Surrogate-model predictions

crystal	method	remark	work per unit area to separate the interface into two free surfaces [J/m²]
Fm-3m Ir(110) on Pbcn V2C(010)	surrogate r²SCAN+rVV10	-	5.79
Pm-3m ThRh3(100) on Pm-3m FeNi3(110)	surrogate r²SCAN+rVV10	-	4.75
Sb2Te(0001)/RbLuO2(10-14)	surrogate r²SCAN+rVV10	this method failed a lab check: work of separation	0.37
Pnnm PtGe2(101) on I4/mmm Rb2HgO2(001)	surrogate r²SCAN+rVV10	this method failed a lab check: work of separation	0.36
Fm-3m NbN(100) on P-62m Pt2Ge(10-10)	surrogate r²SCAN+rVV10	-	2.36
I-43d Cu15Si4(100) on P41212 Ti5Si4(001)	surrogate r²SCAN+rVV10	-	3.57
BaMg2Sb2(0001)/LiOH(001)	surrogate r²SCAN+rVV10	-	0.53
BiInO3(110)/CsPbCl3(100)	surrogate r²SCAN+rVV10	-	0.53
YB12(100)/NaCl(100)	surrogate r²SCAN+rVV10	this method failed a lab check: work of separation	0.44
P-6m2 WC(10-10) on I-42m Cu2CdSnS4(001)	surrogate r²SCAN+rVV10	this method failed a lab check: work of separation	1.14
Ba2Nb5O9(001)/VN(100)	surrogate r²SCAN+rVV10	-	2.06
rhombohedral LaAlO3(10-14)/YCrO3(100)	surrogate r²SCAN+rVV10	-	3.53
P6/mmm LaCu2(10-11) on P4/nmm WO3(001)	surrogate r²SCAN+rVV10	this method failed a lab check: work of separation	1.97
SrS2(001)/ZnCr2O4(100)	surrogate r²SCAN+rVV10	-	2.14
Fm-3m LaMg3(111) on C2/m Sc2Si2O7(110)	surrogate r²SCAN+rVV10	this method failed a lab check: work of separation	1.07
Pm-3m HoRh(100) on P4/nmm Ta2Se(001)	surrogate r²SCAN+rVV10	-	1.94